Machine-learning estimates, not calculations

At the estimated r2SCAN level, Mn migration by the interstitial mechanism in C (Fd-3m) (diamond-cubic, charge +2) shows a migration enthalpy of 2.04 eV.